Estimates, from a fitted model

Columns: ML-estimated atomic volume [Å³]; ML-estimated thermal expansion coefficient [10⁻⁶/K]
LiAgO (lithium silver oxide), 13.66, 17.3
CdAuSb (cadmium gold antimonide) [F-43m, no. 216], 22.9, 17.3
As$_2$CsS$_7$Yb, 26.4, 16.4
Rb4Zn3HgF12 [R-3m], 15.24, 15.0
GaBi$_{0.11}$As$_{0.89}$ (gallium bismuth arsenide) [F-43m, no. 216], 23.4, 6.2
Gd-Sc-Ru compound Gd$_4$ScRu, 27.4, 11.7
AgAsS, 22.4, 9.7
Nb2Bi2CaO9, 13.28, 8.7
Rb3VP3BrO9, 17.18, 18.1
K$_2$CuAlF$_7$ (potassium copper aluminum fluoride), 13.47, 16.4
OSn$_{0.25}$Ge$_{0.75}$, 15.87, 13.0
Cr$_2$EuIO$_9$, 14.63, 13.2
Cu$_2$CaMoO$_6$ (copper calcium molybdenum oxide) [I4/m, no. 87], 13.10, 9.5
TcK$_3$C$_4$Br$_4$O$_2$, 24.9, 31.7
Ba3CsEu3Si6O20, 15.10, 8.7
K2Cu3SiF12, 13.51, 18.1
FeCd2C4Cl2O4, 18.72, 9.9
Cs$_2$BaMo$_2$O$_8$ (cesium barium molybdenum oxide) [C2/m, no. 12], 20.0, 23.2
CsH$_4$C$_3$S$_3$N$_3$O, 16.04, 28.8
Ni0.481Fe2.514O3.92S0.08, 10.24, 10.1
Sb$_{0.95}$Bi$_{0.05}$Cl$_5$, 31.3, 31.3
Hf$_2$MnDyClO$_6$, 13.78, 8.7
CaFeS2F, 17.65, 15.3
SmBPt3, 15.66, 9.2
Gd$_{0.06}$Y$_{0.94}$B$_6$ (gadolinium yttrium boride), 9.86, 5.9
Bi$_3$H$_7$SN$_2$, 15.39, 21.2
Y2Ge4Bi5H7O14, 14.25, 10.8
ZrZn$_6$Sn$_6$O$_{14}$ (zirconium zinc tin oxide), 15.92, 9.5
C$_4$O$_4$F$_2$SBr$_2$, 16.87, 30.3
Hf$_4$TeH$_8$SBr$_4$, 18.13, 18.8
Lu2MnSi2, 18.48, 11.1
HgS$_4$N$_4$C$_4$F [Pbcn, no. 60], 18.18, 24.3